Machine-learning estimates, not calculations

crystal	functional	remark	result
Gd3NbO7(100) covered by Cs2SnCl6(110)	estimated r2SCAN+rVV10	-	ideal work of separation (W_sep) 0.75 J m-2
Sn(100) on top of ilmenite-type ZnTiO3(0001)	estimated r2SCAN+rVV10	this method failed a lab check: a work of adhesion's change between two substrates	separation work 0.62 J m-2
Bi2Al4O9(100) covered by InGaP2(112) [zincblende (110)]	estimated r2SCAN+rVV10	-	ideal work of separation (W_sep) 0.84 J m-2
P63/mmc MnSb(10-10) on F-43m CdTe(110)	estimated r2SCAN+rVV10	this method failed a lab check: work of separation	ideal work of separation (W_sep) 0.51 J m-2